According to ML-r²SCAN, a neutral vacant selenium site in rhombohedral Y₂GeSe (R3̄m, no. 166) has a change in net magnetic moment per vacancy of 0.01 μ_B. According to ML-r²SCAN, monoclinic La₂Ir₂AlGe₃ (Cm, no. 8) has a fraction of daylight transmitted by a 10-nm-thick film of 30 %. According to ML-r2SCAN+rVV10 with HSE06 band edges, the Fm3̄m NaF (100)/Cmce Ba₂PdF₆ (100) heterointerface has a barrier height for electrons going from Ba₂PdF₆ to NaF of 2.9 eV. According to ML-r2SCAN+rVV10, triclinic MgAl₂In₂SnS₈ (P1, no. 1) has a θ_Debye of 263 K.